ML-DFT (r2SCAN) gives amorphous zirconium aluminum oxynitride (Al/(Zr+Al) = 0.25, N/(N+O) = 0.18) (remark: a learned potential made the glass) a static relative permittivity of 22.2. ML-DFT (r2SCAN) predicts that Co2RuZnC in P1, No. 1 has a shear modulus μ of 90 GPa.